Surrogate-model predictions

alpha-quartz SiO₂, complex formed by Ba on the Si site and C on the Si site | ML-HSE | binding energy (positive if they attract) (between neutral defects) 2.09 eV
diamond (C), complex formed by a substitutional S atom and an O interstitial | ML-predicted HSE | binding energy (positive if they attract) (S_C(+1) + O_i(-2) → S_C–O_i(-1)) 4.49 eV
zincblende SiGe, complex formed by Al on the Si site and As on the Si site, an ordered alloy | ML-HSE | binding energy (positive if they attract) (Fermi level at the valence band's top) 0.3 eV
Si-I, complex formed by a substitutional K atom and an O interstitial | ML-estimated HSE | binding energy (positive if they attract) (K_Si(+1) + O_i(0) → K_Si–O_i(+1)) 1.19 eV